Neural-network predictions for possibly hypothetical materials (not simulated directly):

At the ML-r2SCAN+rVV10 level, CsInNi24Pd3O7 (space group C2/m) shows a bulk modulus B<sub>0</sub> of 91 GPa.
At the ML-DFT (r2SCAN) level, Ir<sub>2</sub>RuGe<sub>9</sub> (space group Cm) shows a bulk modulus B<sub>0</sub> of 126 GPa.
At the ML-r2SCAN+rVV10 level, LaPSeS<sub>3</sub> (space group P-1) shows a bulk modulus B<sub>0</sub> of 24.4 GPa.
According to ML-DFT (PBEsol), Ba<sub>6</sub>B<sub>4</sub>Ir<sub>7</sub>Pd<sub>7</sub> (space group P-3m1) has a bulk modulus B<sub>0</sub> of 107 GPa.